Task: estimate the ML-r2SCAN meta-GGA result for hexagonal Mg2GaNi3 (P6_3/mmc).
Answer: visible light transmission (VLT) through a 10 nm film 31.4 %

Q: What does ML-r2SCAN meta-GGA give for tetragonal LaTiAl2B4W5 (I4/m)?
A: The σ_abs/V for a small spherical nanoparticle in water at λ = 400–700 nm is 11.0 μm²/μm³.

Task: estimate the ML-r2SCAN meta-GGA result for cubic Sc4Co2Cu (F-43m).
Answer: Debye temperature TD 328 K

Task: estimate the ML-r2SCAN meta-GGA result for triclinic Hf3O5(SeO3) (P1).
Answer: predicted band gap volume deformation potential 0.29 eV